Surrogate-model predictions

Q: What does estimated HSE06 hybrid DFT give for B_{Hf}–Lu_{Hf} in monoclinic HfO2 (remark: shallow levels aren't counted)?
A: The (0/2-) charge transition level above the VBM is 1.36 eV.

Q: What does estimated HSE06 hybrid DFT give for Cd_{Zr}–Cd_{Zr} in m-ZrO2 (remark: shallow levels aren't counted)?
A: The (0/-) charge transition level above the VBM is 1.1 eV.